AuSbSi (space group P2_13) | ML-r2SCAN meta-GGA | sunlight absorbed by an opaque piece: 41.0 %
NaGeTaO5 (space group C2/c) | ML-r2SCAN meta-GGA | hole density of states mass: 6.4 m_e
SrZnAl2 (space group Cmcm) | ML-r2SCAN meta-GGA | interband ε2 (1.5 eV): 22.5
LaLu5B2O12 (space group P2_1) | ML-r²SCAN and HSE06 | largest shear d: 8.3 pC/N
Pd12CuZn3 (space group P4/mmm) | ML-r2SCAN meta-GGA | hydrostatic bulk modulus: 174 GPa
K3AlS3 (space group P2_1/c) | ML-r²SCAN+rVV10 | density: 2.10 g/cm³
C12H17NO4S (space group P2_1) | ML-r2SCAN meta-GGA | r2SCAN gap without the coupling: 4.08 eV
Ca5Zn2Ni18As8 (space group P2/m) | ML-r2SCAN meta-GGA | magnetisation: 0.024 T
Sc5BiAu2 (space group I-4m2) | ML-r2SCAN meta-GGA | hydrostatic bulk modulus: 83 GPa
Pd(111) in contact with Al-terminated AlB2(10−14) | ML-r²SCAN+rVV10 (remark: this method failed a lab check) | work of adhesion (at most twice the metal's surface energy): 3.86 J/m²
CuInS2(101) covered by KMgH3(110), lattice match 2 | ML-r²SCAN+rVV10 | interface dipole: -1.55 eV
PdPt14Ru (space group I4/mmm) | ML-r2SCAN meta-GGA | rms Fermi velocity: 3.75 ×10⁵ m/s
ScF3(110)/PdS(110) heterostructure | ML-r²SCAN+rVV10 with HSE06 band edges | conduction offset (film less substrate): 3.30 eV
CaIrSi (space group P213) | ML-r2SCAN meta-GGA | interband ε2 (0.5 eV): 35.8
Th3SeS2 (space group I4/mmm) | ML-r2SCAN meta-GGA | reflectance (dip in reflectance): 27.2 %
AgFe2 (space group P4/mmm) | ML-r2SCAN meta-GGA | resistivity times mean free path along best axis: 8.6 ×10⁻¹⁶ Ω m²
Ra2SrH6 (space group Amm2), 300 K | ML-r2SCAN meta-GGA | heat capacity weighted anharmonic linewidth percent of frequency: 3.47
YTa3Se6 (space group P6_322) | ML-r2SCAN meta-GGA | gap slope with pressure: 4 meV/GPa
FeTiAsSe2 (space group Pm) | ML-r²SCAN+rVV10 | formation energy with spin-orbit coupling: -0.69 eV/atom
GdY2SnBiP (space group P3m1) | ML-r²SCAN+rVV10 | reflectance (550 nm): 39.9 %
TiCu3Ni4Pd (space group P3m1) | ML-r2SCAN meta-GGA | interband ε2 (0.5 eV): 89
Rb4Au2BiP (space group Amm2) | ML-r²SCAN+rVV10 | electron density of states mass: 0.52 m_e
YIrCo (space group P-6m2) | ML-r2SCAN meta-GGA | cohesive energy: 5.84 eV/atom
ZrIr2Pt (space group Aea2) | ML-r2SCAN meta-GGA | zero point energy: 27.4 meV/atom